Machine-learning estimates, not calculations

{"formula": "corundum (Al2O3)", "case": "Nb substituting for Al paired with interstitial Mn", "xc": "ML-HSE06", "remark": "shallow levels aren't counted", "CBM-referenced depth of ε(+2/+1) [eV]": 3.85}
{"formula": "bixbyite In2O3", "case": "Mn-on-In substitution and Ta on the In sublattice on neighbouring sites", "xc": "ML-predicted HSE06", "remark": "shallow levels aren't counted", "ε(+3/+2) measured down from the conduction band edge [eV]": 1.85}
{"formula": "quartz (SiO2)", "sg": "P3221", "case": "single Mg atom replacing Si immediately neighbouring a single Cd atom replacing Si", "xc": "estimated HSE06", "remark": "shallow levels aren't counted", "transition level below conduction band (0/-1) [eV]": 5.41}